Surrogate-model predictions

Task: estimate the ML-predicted r2SCAN+rVV10 result for hexagonal AuSn(10-10) deposited on tetragonal CuAu(001).
Answer: work of separation per unit area 2.3 J/m^2

Q: What does ML-predicted r2SCAN+rVV10 give for tetragonal PrOBr(001) deposited on tetragonal ZnSnP2(100)?
A: The work of separation per unit area is 0.3 J/m^2.

Q: What does ML-predicted r2SCAN+rVV10 give for orthorhombic PdSi(111) deposited on hexagonal WSe2(0001) (remark: this method failed a lab check: work of separation)?
A: The work of separation per unit area is 0.7 J/m^2.

Task: estimate the ML-predicted r2SCAN+rVV10 result for hexagonal Be(0001) deposited on cubic CdTe(111)B (remark: this method failed a lab check: work of separation).
Answer: work of separation per unit area 0.6 J/m^2

Q: What does ML-predicted r2SCAN+rVV10 give for orthorhombic CuSe2(010) deposited on cubic TiNiSn(110) (remark: this method failed a lab check: work of separation)?
A: The work of separation per unit area is 2.1 J/m^2.

Q: What does ML-predicted r2SCAN+rVV10 give for orthorhombic NaAlF4(010) deposited on orthorhombic CdP2(100)?
A: The work of separation per unit area is 0.3 J/m^2.

Q: What does ML-predicted r2SCAN+rVV10 give for cubic ZrRh3(110) deposited on orthorhombic CaZrO3(100) (remark: this method failed a lab check: work of separation)?
A: The work of separation per unit area is 2.3 J/m^2.

Task: estimate the ML-predicted r2SCAN+rVV10 result for the Ir(001)/TiSi(210) (FeB structure) interface (remark: this method has passed no lab check, and failed one on pairs that react).
Answer: interface separation energy 5.2 J/m^2

Q: What does ML-predicted r2SCAN+rVV10 give for B3 AlSb(110) deposited on cubic GaN(100)?
A: The work of separation per unit area is 2.7 J/m^2.

Q: What does ML-predicted r2SCAN+rVV10 give for L12-ordered CuAu3(100) deposited on face-centered cubic Th(100)?
A: The work of separation per unit area is 3.3 J/m^2.

Task: estimate the ML-predicted r2SCAN+rVV10 result for B1 HoAs(100) deposited on cubic AuZn(110).
Answer: work of separation per unit area 1.4 J/m^2

Q: What does ML-predicted r2SCAN+rVV10 give for tetragonal NbP(001) deposited on orthorhombic CrSBr(001) (remark: this method failed a lab check: work of separation)?
A: The work of separation per unit area is 0.8 J/m^2.